Estimates for ideal, clean interfaces

Within ML-estimated r²SCAN+rVV10, the trigonal BaMg2P2(0001)/orthorhombic MoO3(100) interface is found to have an interface separation energy of 0.95 J/m^2. Within ML-estimated r²SCAN+rVV10, the fcc Pt(111)/hexagonal Na3P(10-10) interface (remark: this method failed a lab check: work of separation) is found to have an interface separation energy of 1.91 J/m^2. Within ML-estimated r²SCAN+rVV10, Fd-3m ZrW2(111) on Fm-3m Pt(111) is found to have an interface separation energy of 6.22 J/m^2. Within ML-estimated r²SCAN+rVV10, the tetragonal Hf3Si2(110)/orthorhombic LaGaO3(110) interface (remark: this method failed a lab check: work of separation) is found to have an interface separation energy of 3.19 J/m^2. Within ML-estimated r²SCAN+rVV10, Cmcm TiSi2(001) on I4/mmm Sr4P2O(001) (remark: this method failed a lab check: work of separation) is found to have an interface separation energy of 0.94 J/m^2. the rutile RuO2(101)/hexagonal Sr(10-10) interface was studied in ML-estimated r²SCAN+rVV10, where its interface separation energy equals 3.09 J/m^2. R-3m PdCoO2(0001) on R-3m Ti5Al2C3(0001) was studied in ML-estimated r²SCAN+rVV10, where its interface separation energy equals 7.02 J/m^2. Within ML-estimated r²SCAN+rVV10, the cubic Rb2TeCl6(110)/c-BN(110) interface is found to have an interface separation energy of 0.29 J/m^2. the tetragonal Hf3Ge2(100)/fcc Au(100) interface was studied in ML-estimated r²SCAN+rVV10, where its interface separation energy equals 3.55 J/m^2. Within ML-estimated r²SCAN+rVV10, the chalcopyrite AgAlTe2(101)/rhombohedral Bi2Te3(0001) interface is found to have an interface separation energy of 0.2 J/m^2. the orthorhombic Zr3AlN(021)/cubic CdSe(100) interface was studied in ML-estimated r²SCAN+rVV10 (remark: this method failed a lab check: work of separation), where its interface separation energy equals 2.17 J/m^2. Within ML-estimated r²SCAN+rVV10, the trigonal Ti2O(0001)/cubic CoAl(110) interface is found to have an interface separation energy of 4.77 J/m^2.